ML-DD-RSH-CAM predicts that Sn on In's site in AgInW2O8 [P2/c] (remark: further charges may be stable) has a (0/1−) charge transition level above the VBM of 4.12 eV.